Neither calculated nor measured, every value below is a machine-learned model's estimate of what the named method would find. Some random noise has been added.

Within ML-estimated r²SCAN, the separation energy per unit area (after relaxation, impurity kept on the side that minimizes the energy) for the interface between Al(111) and CrB-type TaB(111) containing Zr at a dose of 4.9e14 cm^-2 (remark: not checked against measurements) comes to 3.4 J/m2.
Within the ML-estimated HSE06 approximation, the E<sub>b</sub> (positive means attraction) for neutral pair from neutral constituents for the Pt<sub>Ge</sub>–La<sub>Ge</sub> pair in zinc-blende SiGe (F-43m, ordered alloy phase) takes the value 1.57 eV.
For the work of separation after relaxation for Co(0001) on zircon-type ScPO4(100) with S at a coverage of 0.57 ML trapped beneath the film (remark: not checked against measurements), the ML-estimated r²SCAN value is about 0.06 J/m2.
The short answer is that the ML-estimated HSE06 attachment energy (one extra neutral interstitial joining a neutral cluster, positive if bound) for an interstitial Li atom bound to the C2V complex in diamond cubic silicon (Fd3̄m) is 2.6 eV.
For the Pb(111)/ruthenium diboride-type RuB2(110) junction incorporating Cl at an areal density of 2.7 nm^-2 (remark: not checked against measurements), the work of separation (relaxed separated slabs minus the joined interface, per unit area, with the impurity on its preferred side) at the ML-estimated r²SCAN level of theory is 0.60 J/m2.
The ML-estimated HSE06 number for the complex binding energy (neutral defects, positive means attraction) of a N atom occupying an O lattice site neighboring a Sc interstitial in monoclinic ordered Hf0.5Zr0.5O2 (Pc, an ordered alloy) is 4.04 eV.
For the relaxed work of adhesion of rock salt-type MgO(110) coated with Re(0001), with 5.7 atoms of F per square nanometre at the boundary (remark: this method failed a lab check: a work of adhesion's change between two substrates), ML-estimated r²SCAN+rVV10 yields 2.0 J/m2.
Within ML-estimated HSE06, the binding energy of the complex (energy released on pairing) for neutral pair from neutral constituents for substitutional B adjacent to substitutional Se in diamond-cubic Ge (Fd-3m, No. 227) comes to about 0.69 eV.
The ML-estimated r²SCAN value of the interfacial dopant segregation energy for the PtZn/SiGe(110) heterointerface hosting a single C atom replacing Si (remark: an idealized interface) is -0.97 eV.
We report the ML-estimated HSE06 binding energy for neutral pair from neutral constituents (> 0 is attractive) for a C–Fe defect pair (C_Si–Fe_i) in diamond cubic silicon as 0.6 eV.
ML-estimated r²SCAN | Be at a site normally held by Si placed at the Zr2Si-on-SiGe(100) interface (remark: an idealized interface) | interface segregation energy (lowest-energy interface site minus semiconductor bulk site) | about -1.1 eV
